Estimates for ideal, clean interfaces

- cubic Fe(100)/spinel ZnAl2S4(100) interface: ML-r²SCAN+rVV10 (remark: this method failed a lab check: work of separation) interface separation energy 1.9 J/m²
- tetragonal Hf2Si(101)/orthorhombic NbB(001) interface: ML-r²SCAN+rVV10 interface separation energy 4.5 J/m²